# Output of a DFT surrogate for known or invented materials

- RbGeIO$_{6}$ in P312, No. 149: ML-r²SCAN shifted to the HSE06 gap birefringence value (Δn) at λ = 589 nm 0.056
- Cs$_{2}$(UO$_{2}$)$_{2}$(MoO$_{4}$)$_{3}$ in P$\bar{4}$2$_{1}$m, No. 113: ML-r²SCAN shifted to the HSE06 gap birefringence value (Δn) at λ = 589 nm 0.041
- HgGa2Se2S2 in C2: ML-r²SCAN shifted to the HSE06 gap + SOC birefringence value (Δn) at λ = 589 nm 0.125
- S4H8ClN5 in P-1: ML-r²SCAN+rVV10 shifted to the HSE06 gap birefringence value (Δn) at λ = 589 nm 0.31
- Rb$_{2}$PbGeO$_{4}$ in Pmmn, No. 59: ML-r²SCAN shifted to the HSE06 gap birefringence value (Δn) at λ = 589 nm 0.048
- ordered Cs$_{0.5}$Li$_{0.5}$BeAs in P$\bar{3}$m1, No. 164: ML-r²SCAN shifted to the HSE06 gap birefringence value (Δn) at λ = 589 nm 0.36
- C8F8 in I41/a: ML-r²SCAN+rVV10 shifted to the HSE06 gap birefringence value (Δn) at λ = 589 nm 0.238
- CeAgF$_{5}$ in C2/c, No. 15: ML-r²SCAN shifted to the HSE06 gap birefringence value (Δn) at λ = 589 nm 0.37